Values estimated by a neural network for possibly hypothetical materials (not simulated directly):

With ML-r²SCAN+rVV10 with HSE06 band edges, we obtain for Va_As in tetragonal ZnGeAs2 (I-42d, no. 122) (in the growth that favours it most) (remark: further charges may be stable) a formation energy for EF in the middle of the band gap of 1.71 eV.
With ML-r²SCAN with HSE06 band edges, we obtain for In_Sn in monoclinic KSnPS4 (P21/c, no. 14) (in the growth that favours it most) (remark: further charges may be stable) a formation energy for EF in the middle of the band gap of 0.73 eV.
Calculations on Nb_Si in monoclinic Mg2Si2As3P (C2, no. 5) (in the growth that favours it most) with ML-r²SCAN with HSE06 band edges (remark: further charges may be stable) yield a formation energy for EF in the middle of the band gap of 2.46 eV.
With ML-r²SCAN+rVV10 with HSE06 band edges, we obtain for Co_V in alphaII-VO(PO4) (in the growth that favours it most) (remark: further charges may be stable) a formation energy for EF in the middle of the band gap of 2.64 eV.
Calculations on F on O's site in Sr5V3O12F (P63/m) (in the growth that favours it most) with ML-r²SCAN with HSE06 band edges (remark: further charges may be stable) yield a formation energy for EF in the middle of the band gap of 0.24 eV.
Calculations on I_S in triclinic AlCdGa2CuSe4S3 (P-1, no. 2) (in the growth that favours it most) with ML-r²SCAN with HSE06 band edges (remark: further charges may be stable) yield a formation energy for EF in the middle of the band gap of 1.15 eV.
Calculations on F_i in orthorhombic BeYAlO4 (Pnma, no. 62) with an ML model of the study of a defect (r²SCAN, against HSE06's band edges) (remark: further charges may be stable) yield an energy of formation of the defect with the Fermi energy at the gap centre, in the growth limit that favours it of 1.42 eV.
Calculations on Bi_Pb in monoclinic Pb2BiSbO6 (C2/m, no. 12) (in the growth that favours it most) with ML-r²SCAN with HSE06 band edges (remark: further charges may be stable) yield a formation energy for EF in the middle of the band gap of -0.27 eV.
Calculations on O on Sn's site in Ca3SnO (Pm-3m) (in the growth that favours it most) with ML-r²SCAN+rVV10 with HSE06 band edges (remark: further charges may be stable) yield a formation energy for EF in the middle of the band gap of 3.24 eV.
Calculations on Mg_Cu in trigonal Ca3Cu2Zn2As4 (P-3m1, no. 164) (in the growth that favours it most) with ML-r²SCAN with HSE06 band edges (remark: further charges may be stable) yield a formation energy for EF in the middle of the band gap of 1.57 eV.
With ML-r²SCAN with HSE06 band edges, we obtain for interstitial Ag in Ge(SO3)2 (P21/c) (in the growth that favours it most) (remark: further charges may be stable) a formation energy for EF in the middle of the band gap of 1.37 eV.
With ML-r²SCAN+rVV10 with HSE06 band edges, we obtain for interstitial C in MgTe (F-43m) (in the growth that favours it most) (remark: further charges may be stable) a formation energy for EF in the middle of the band gap of 5.21 eV.
With an ML model of the study of a defect (r²SCAN, against HSE06's band edges), we obtain for H_i in monoclinic Cu2In2TeS3 (C2, no. 5) (remark: further charges may be stable) an energy of formation of the defect with the Fermi energy at the gap centre, in the growth limit that favours it of 1.36 eV.
Calculations on Ga_In in monoclinic BiInS3 (P21/m, no. 11) (in the growth that favours it most) with ML-r²SCAN+rVV10 with HSE06 band edges (remark: further charges may be stable) yield a formation energy for EF in the middle of the band gap of 0.43 eV.
With ML-r²SCAN with HSE06 band edges, we obtain for O_i in takedaite (Ca3(BO3)2) (in the growth that favours it most) (remark: further charges may be stable) a formation energy for EF in the middle of the band gap of 1.27 eV.
With ML-r²SCAN with HSE06 band edges, we obtain for O vacancy in Y2W2O9 (P-1) (in the growth that favours it most) (remark: further charges may be stable) a formation energy for EF in the middle of the band gap of -0.68 eV.
With an ML model of the study of a defect (r²SCAN+rVV10, against HSE06's band edges, with one trapped carrier's self-interaction removed), we obtain for Cl_O in triclinic Zr3PtGe4O12 (P1, no. 1) (remark: further charges may be stable) an energy of formation of the defect with the Fermi energy at the gap centre, in the growth limit that favours it of 1.99 eV.
Calculations on N_O in triclinic CaGe2O5 (P-1, no. 2) (in the growth that favours it most) with ML-r²SCAN with HSE06 band edges (remark: further charges may be stable) yield a formation energy for EF in the middle of the band gap of 2.74 eV.
Calculations on Va_O in monoclinic Ca3HfSi2O9 (P21/c, no. 14) (in the growth that favours it most) with ML-r²SCAN with HSE06 band edges (remark: further charges may be stable) yield a formation energy for EF in the middle of the band gap of 0.41 eV.
Calculations on Ru on Ge's site in MgGeAs2 (I-42d) with an ML model of the study of a defect (r²SCAN, against HSE06's band edges) (remark: further charges may be stable) yield an energy of formation of the defect with the Fermi energy at the gap centre, in the growth limit that favours it of 2.72 eV.
With ML-r²SCAN+rVV10 with HSE06 band edges, we obtain for Al on Zn's site in ZnTe (P63mc) (in the growth that favours it most) (remark: further charges may be stable) a formation energy for EF in the middle of the band gap of 0.38 eV.
With an ML model of the study of a defect (r²SCAN, against HSE06's band edges), we obtain for H_i in monoclinic NiOs15As32 (C2/m, no. 12) (remark: further charges may be stable) an energy of formation of the defect with the Fermi energy at the gap centre, in the growth limit that favours it of 1.20 eV.
With ML-r²SCAN+rVV10 with HSE06 band edges, we obtain for Sr_Rb in orthorhombic RbAgZnSe2 (Cmme, no. 67) (in the growth that favours it most) (remark: further charges may be stable) a formation energy for EF in the middle of the band gap of 1.22 eV.
With ML-r²SCAN with HSE06 band edges, we obtain for In_Si in tetragonal LiInSiS4 (I-4, no. 82) (in the growth that favours it most) (remark: further charges may be stable) a formation energy for EF in the middle of the band gap of 0.56 eV.